Learned estimates of DFT results for possibly hypothetical materials (not calculations)

Calculations on rhodium (111) bonded to lanthanum phosphate (010) with ML-r2SCAN+rVV10 (remark: this method failed a lab check) yield an adhesion work (no more than twice the surface energy of the metal) of 0.77 J m⁻². Calculations on CoAl(110) on TiO2(001) (brookite structure) with ML-r2SCAN+rVV10 (remark: this method failed a lab check) yield an adhesion work (no more than twice the surface energy of the metal) of 1.42 J m⁻². With ML-r2SCAN+rVV10, we obtain for zinc (0001) bonded to titanium monoboride (210) (remark: this method failed a lab check) an adhesion work (no more than twice the surface energy of the metal) of 1.15 J m⁻². Calculations on titanium aluminide (101) bonded to Ti-ended titanium diboride (0001) with ML-r2SCAN+rVV10 (remark: this method failed a lab check) yield an adhesion work (no more than twice the surface energy of the metal) of 4.20 J m⁻². Calculations on AgMg (110) bonded to molybdenum dioxide (100) with ML-r2SCAN+rVV10 (remark: this method failed a lab check) yield an adhesion work (no more than twice the surface energy of the metal) of 1.71 J m⁻². With ML-r2SCAN+rVV10, we obtain for CuPd (110) bonded to lanthanum phosphate (001) (remark: this method failed a lab check) an adhesion work (no more than twice the surface energy of the metal) of 0.86 J m⁻². Calculations on NiAl(110) on Ta2Si(101) (CuAl2 structure) with ML-r2SCAN+rVV10 (remark: this method failed a lab check) yield an adhesion work (no more than twice the surface energy of the metal) of 3.72 J m⁻². With ML-r2SCAN+rVV10, we obtain for potassium (110) bonded to tin dioxide (101) (remark: this method failed a lab check) an adhesion work (no more than twice the surface energy of the metal) of 0.314 J m⁻².